Rough figures, taken from calculations and perturbed at random

crystal & symmetry & system & theory & remark & result \\
\hline
2H-AlN & - & substitutional Si on the Al sublattice beside substitutional Mg on the Al sublattice & approximate HSE06 & - & complex binding energy with E_F at the valence band's top 0.47 eV \\
monoclinic HfO2 & - & In at a site normally held by Hf next to S on the O sublattice & approximate HSE06 & a level of In_Hf–S_O may be missing & binding energy of the pair in charge state +1 0.5 eV \\
fluorite CaF2 & - & H interstitial immediately neighbouring the O_F substitutional defect & approximate HSE06 & - & CBM-referenced depth of ε(+2/+1) 8.04 eV \\
diamond cubic Si & Fd-3m & one S atom in place of a host Si atom paired with S occupying one Si site at nearest-neighbour distance & approximate HSE06 & - & +1/0 ionization level above the VBM 1.08 eV \\
α-Al2O3 & - & complex of a single Ca atom replacing Al and Cl substituting for O at nearest-neighbour separation & approximate HSE06 & - & stabilization energy of the pair in Ca_Al(-1) + Cl_O(+1) → Ca_Al–Cl_O(0) 1.23 eV \\
quartz (SiO2) & P3221 & single N atom replacing O as a nearest neighbour of a single Ga atom replacing Si & approximate HSE06 & - & fixed-charge binding energy (q = -1) 0.39 eV \\
Sc2O3 & - & interstitial H atoms in charge state +1, bixbyite & approximate HSE06 & - & hopping barrier for long-range diffusion (in all three dimensions) 1.34 eV \\
hafnon, HfSiO4 & - & N on O's site next to Y on Hf's site & approximate HSE06 & N_O–Y_Hf(+4) may not be converged; the host may rearrange around N_O–Y_Hf(+1); the host may rearrange around N_O–Y_Hf(+4) & +4/+1 charge-state transition energy above the VBM 1.03 eV \\
bulk 2H-MoS2 & - & N on S's site next to a vacancy of Mo & approximate HSE06 & the host may rearrange around N_S–v_Mo(-2); N_S–v_Mo can rearrange into a lower defect & association energy for N_S(-1) + v_Mo(-1) → N_S–v_Mo(-2) 0.37 eV \\
zinc-blende GaP & - & Mg_Ga-Mg_Ga pair & approximate HSE06 & - & binding energy (positive if they attract) (Mg_Ga(-1) + Mg_Ga(-1) + h⁺ → Mg_Ga–Mg_Ga(-1)) 0.11 eV \\
monoclinic ZrO2 & - & nearest-neighbor pair of a V_O vacancy and La in place of one Zr atom & approximate HSE06 & - & 0/-1 level, VBM-referenced 4.26 eV \\
AlAs & F-43m & vacancy-mediated Mg diffusion, zinc-blende, on Al's site, paired with a vacancy of Al, charge -4 & approximate r2SCAN & The guest and the vacancy have formal charges of one sign, so they may repel, and be kept together only by the definition; In r2SCAN a form with the empty site further from the guest, or the host further rearranged, lies up to 0.3 eV below the lowest compact form; The r2SCAN search in 216 sites also met a path whose top is at only about 1.5 eV & activation energy for migration (in all three dimensions) 1.94 eV \\
SrTiO3 & I4/mcm & +5 state of interstitial P, tetragonal & approximate r2SCAN & - & diffusion barrier (in all three dimensions) 2.35 eV \\
zinc-blende ZnSe & - & P(i) with charge +1 & approximate r2SCAN & - & rate-limiting migration barrier (in all three dimensions) 0.64 eV \\
InGaZnO4 & P2/m & vacant O site beside Li on the Zn site, an ordered alloy & approximate HSE06 & - & charge-neutral pair binding energy 2.13 eV \\
4H-SiC & P63mc & Mg on Si's site next to vanadium (V, which isn't a vacancy) on Si's site & approximate HSE06 hybrid DFT & - & association energy (positive if bound) for (Mg_{Si}–vanadium_{Si})^• from Mg_{Si}^× + vanadium_{Si}^• 0.5 eV \\